1. KLi4NbO5 (P-1, triclinic), Ba substituting for K (Ba(K)), in the growth that favours it most: ML-r²SCAN with HSE06 band edges (remark: further charges may be stable) formation energy with Fermi level in mid gap -0.52 eV
2. Cu2CaSnS4 (P-42m, tetragonal): ML-r²SCAN+U (remark: without LO-TO splitting) highest zone-center phonon frequency 349 cm⁻¹
3. Cm InGa3N4(010) [wurtzite (11-20)] on Fm-3m CsF(100): ML-r²SCAN+rVV10 with HSE06 band edges valence offset (film less substrate) 4.06 eV
4. HfNb2IrAu2Bi3 (Amm2, orthorhombic): ML-r2SCAN bulk modulus 114 GPa
5. Ca3LaIr (C2/m, monoclinic): ML-r2SCAN plasma frequency 2.05 eV
6. Be2GeSiAs4 (I-4), Ce on Ge's site, in the growth that favours it most: ML-r²SCAN with HSE06 band edges (remark: further charges may be stable) formation energy with Fermi level in mid gap 3.01 eV
7. AuSb electrode on SiO2: ML-r2SCAN (remark: a learned potential made the glass; this method failed a lab check) effective work function 4.34 eV
8. Sn2Al2Si2O9 (Pbcn): ML-r2SCAN hole mass 2.47 m_e
9. CdTe(110) (F-43m) with a V3S(100) (I-42m) overlayer: ML-r²SCAN+rVV10 with HSE06 band edges (remark: this method failed a lab check) electron barrier 0.09 eV
10. ordered Nb2Al0.5In0.5O5 (R-3, rhombohedral), Nb-on-In antisite defect (Nb(In)): ML-r²SCAN with HSE06 band edges (remark: further charges may be stable) transition level above valence band (+1/0) 1.05 eV
11. GaFe3O6 (P-1, triclinic), neutral missing O atom (v(O)), O-rich: ML-r2SCAN formation energy 3.82 eV
12. Y2Be2SiO7 (P-421m): ML-r2SCAN shear modulus 96 GPa
13. Ta2O5 (C2/c, monoclinic), neutral missing O atom (v(O)), O-rich: ML-r2SCAN formation energy 6.12 eV
14. Ga4Fe3Si4Ni2W (Amm2, orthorhombic): ML-r2SCAN shear modulus 96 GPa
15. Co2ZnGa (Fm-3m, cubic): ML-r2SCAN formation energy -0.06 eV per atom
16. CdSTe (Te content 6.25%)/GaPSb (Sb content 62.5%), strained to InP (001): ML-HSE06 with spin–orbit coupling (remark: this method failed a lab check) electron barrier from the first layer into the second 0.65 eV
17. AlAsP (P content 62.5%)/InGaAs (In content 37.5%), strained to CdS (001): ML-HSE06 with spin–orbit coupling (remark: this method failed a lab check) hole barrier from the first layer into the second -0.61 eV
18. a-Si0.48Al0.39La0.13OxNy (N/(N+O) = 0.39): ML-r²SCAN+rVV10 (remark: a learned potential made the glass) Young's modulus 141 GPa
19. Li2MgSiS4 (C2/c, monoclinic): ML-HSE06 predicted band gap 4.05 eV
20. Mn2IrAl2 (I4/mmm, tetragonal): ML-r2SCAN bulk modulus 134 GPa
21. ScN (P6_3mc, hexagonal), missing N atom (v(N)): ML-HSE06 (remark: further charges may be stable) transition level above valence band (+1/0) 2.70 eV
22. Sc2AuGa3 (Pmm2): ML-r2SCAN bulk modulus 98 GPa
23. C13Bi24 (P-3, trigonal), neutral missing C atom (v(C)), C-rich: ML-r2SCAN formation energy 1.83 eV
24. YMg3Pt12 (P4/mmm, tetragonal): ML-r2SCAN plasma frequency 4.87 eV